Estimates for ideal, clean interfaces

Cmcm Fe3Al2Si4(021) on Fm-3m Ag(110) by ML-r2SCAN+rVV10 -> ideal work of separation 2.13 J m⁻²